Estimated by a model fitted to DFT

Task: estimate the ML-estimated r2SCAN+rVV10 result for R-3 Mo3Te4(11-20) on F-43m AlAs(110) (remark: this method failed a lab check: work of separation).
Answer: work of separation 0.55 J/m²

Task: estimate the ML-estimated r2SCAN+rVV10 result for Fm-3m Cu(111) on R-3m Th3N4(0001) (remark: this method failed a lab check: work of separation).
Answer: work of separation 1.7 J/m²

Task: estimate the ML-estimated r2SCAN+rVV10 result for the BaO(001)/Sr(001) interface (remark: this method failed a lab check: a work of adhesion's change between two substrates).
Answer: work of separation 0.57 J/m²

Q: What does ML-estimated r2SCAN+rVV10 give for tetragonal BaWO4(001) on orthorhombic SiSe2(110)?
A: The work of separation is 0.21 J/m².

Task: estimate the ML-estimated r2SCAN+rVV10 result for P-3m1 TiSe2(0001) on Pn-3m Cu2O(111) (remark: this method failed a lab check: work of separation).
Answer: work of separation 0.76 J/m²

Task: estimate the ML-estimated r2SCAN+rVV10 result for Fm-3m HfN(100) on R-3m BaNiF6(10-10) (remark: this method failed a lab check: work of separation).
Answer: work of separation 3.95 J/m²

Task: estimate the ML-estimated r2SCAN+rVV10 result for cubic CoAl(110) on wurtz-stannite Cu2ZnSiS4(010) (remark: this method failed a lab check: work of separation).
Answer: work of separation 1.2 J/m²

Task: estimate the ML-estimated r2SCAN+rVV10 result for orthorhombic CuTe(001) on tetragonal CuAlSe2(101) (remark: this method failed a lab check: work of separation).
Answer: work of separation 0.21 J/m²

Task: estimate the ML-estimated r2SCAN+rVV10 result for Pnma NiGe(101) on R-3m RbDyO2(10-14) (remark: this method failed a lab check: work of separation).
Answer: work of separation 1.41 J/m²

Q: What does ML-estimated r2SCAN+rVV10 give for tetragonal TaP(001) on cubic RbBr(100) (remark: this method failed a lab check: work of separation)?
A: The work of separation is 0.66 J/m².

Task: estimate the ML-estimated r2SCAN+rVV10 result for Pm-3m KZnF3(110) on Pnma NdRhO3(001).
Answer: work of separation 1.86 J/m²

Task: estimate the ML-estimated r2SCAN+rVV10 result for R-3m HgIn(11-20) on P21/m V2O5(001) (remark: this method failed a lab check: work of separation).
Answer: work of separation 0.97 J/m²

Task: estimate the ML-estimated r2SCAN+rVV10 result for CaCu5-type ThIr5(0001) on hexagonal Tb(0001).
Answer: work of separation 5.55 J/m²

Task: estimate the ML-estimated r2SCAN+rVV10 result for fcc Cu(100) on orthorhombic Y3Ge5(001).
Answer: work of separation 2.36 J/m²

Task: estimate the ML-estimated r2SCAN+rVV10 result for I4/mcm CoSn2(100) on Fm-3m Pt(100).
Answer: work of separation 3.51 J/m²

Q: What does ML-estimated r2SCAN+rVV10 give for CsCl-type ThTe(110) on hcp Lu(10-10)?
A: The work of separation is 1.95 J/m².

Q: What does ML-estimated r2SCAN+rVV10 give for cubic Ge(100) on cation-ordered rock-salt Li3NbO4(100)?
A: The work of separation is 0.49 J/m².

Task: estimate the ML-estimated r2SCAN+rVV10 result for orthorhombic GeF2(011) on double perovskite Ca3WO6(001).
Answer: work of separation 1.47 J/m²

Task: estimate the ML-estimated r2SCAN+rVV10 result for pyrite-type RuSe2(100) on rhombohedral Tl2O(0001).
Answer: work of separation 0.52 J/m²

Q: What does ML-estimated r2SCAN+rVV10 give for cubic ZrRh3(111) on orthorhombic PtF4(010) (remark: this method failed a lab check: work of separation)?
A: The work of separation is 4.23 J/m².

Task: estimate the ML-estimated r2SCAN+rVV10 result for cubic HfN(100) on SiO2(001) (I-42d) (remark: this method failed a lab check: work of separation).
Answer: work of separation 2.14 J/m²

Task: estimate the ML-estimated r2SCAN+rVV10 result for tetragonal AlGaAs2(112) [zincblende (110)] on cubic Ge(110).
Answer: work of separation 2.11 J/m²

Task: estimate the ML-estimated r2SCAN+rVV10 result for P213 PtAl(100) on F-43m SiC(100) (remark: this method failed a lab check: work of separation).
Answer: work of separation 3.8 J/m²

Q: What does ML-estimated r2SCAN+rVV10 give for orthorhombic ThSe2(101) on cubic GaSb(110)?
A: The work of separation is 0.53 J/m².